Surrogate-model predictions for known or invented materials.

With an ML model of a learned potential, we obtain for amorphous Si54Ta46 oxynitride with 23% N a density of 4.8 g/cm³.
Calculations on MnLiCSeO<sub>8</sub> (space group P2<sub>1</sub>/c) with ML-DFT (r2SCAN) yield a mean electron effective mass of 5 electron masses.